* film of TcTi on amorphous Al2O3: ML-r2SCAN (remark: a learned potential made the glass; this method failed a lab check) effective work function 3.9 eV
* film of AlHf on amorphous HfSiO4: ML-r2SCAN (remark: a learned potential made the glass; this method failed a lab check) effective work function 3.9 eV
* film of Mg3Pt on amorphous Al2O3: ML-r2SCAN (remark: a learned potential made the glass; this method failed a lab check) effective work function 3.4 eV
* film of IrRh on amorphous ZrO2: ML-r2SCAN (remark: a learned potential made the glass; this method failed a lab check) effective work function 4.8 eV
* film of ZnTa on amorphous SiO2: ML-r2SCAN (remark: a learned potential made the glass; this method failed a lab check) effective work function 4.0 eV
* film of Cd3Mo on amorphous HfO2, with 7 O/nm² at the interface: ML-r2SCAN (remark: a learned potential made the glass; this method failed a lab check) effective work function 4.7 eV
* largely disordered BeBa on amorphous ZrO2: ML-r2SCAN (remark: a learned potential made the glass; this method failed a lab check) effective work function 3.5 eV
* crystalline Zr3Ta on amorphous HfO2: ML-r2SCAN (remark: a learned potential made the glass; this method failed a lab check) effective work function 3.6 eV